ML estimates for materials that may not exist

BiWSbO6 in C2
functional: ML-r2SCAN
strongest infrared line's intensity: 1901 km/mol